| Formula | Symmetry | System | Functional | Remark | Result |
|---|---|---|---|---|---|
| HfAlOxNy glass (Hf:Al = 62:38, O:N = 20:80) | - | - | ML-r²SCAN+rVV10 | a learned potential made the glass | density 8.1 g/cm³ |
| tetragonal Cu2CdSiTe4(001)/cubic ZnSe(110) junction | - | - | ML-r²SCAN+rVV10 | this method failed a lab check | work of separation 0.3 J/m² |
| Sr9Ca17ZnO27 | #160 | Ca vacancy hopping, ion charge: 1, path: the easiest | ML-r²SCAN on a learned potential's paths | - | migration barrier 1.8 eV |
| BaSeCl | #12 | - | ML-r²SCAN+rVV10 | - | shear modulus 13 GPa |
| crystalline Hf3TiN4 on amorphous HfSiO4 | - | - | ML-DFT (r2SCAN) | a learned potential made the glass | unrelaxed work of separation 0.9 J/m² |
| MgTe0.125S0.875/Al0.3125In0.6875P on a (110) InP substrate | - | - | ML-HSE06+SOC | this method failed a lab check | hole barrier from the first layer into the second -1.0 eV |
| Ir(001) bonded to BN(110) (zinc blende type) | - | - | ML-r²SCAN+rVV10 with HSE06 band edges | - | electron barrier 3.4 eV |
| Cu3Au-type HfIr3(100)/orthorhombic Bi2MoO6(110) Schottky contact | - | - | ML-r²SCAN+rVV10 with HSE06 band edges | this method failed a lab check | electron barrier 0.3 eV |
| Ge21Te45Zr34 glass | - | - | ML-r²SCAN+rVV10 | a learned potential made the glass | formation energy -0.5 eV/atom |
| Sb8O13 | #1 | - | ML-DFT (r2SCAN) | - | shear modulus 22 GPa |
| La4SiO2 | #63 | - | ML-r²SCAN+rVV10 | - | bulk modulus 81 GPa |
| Pt(001) bonded to orthorhombic perovskite-structured LaInO3(001) | - | - | ML-r²SCAN+rVV10 with HSE06 band edges | - | electron barrier 2.1 eV |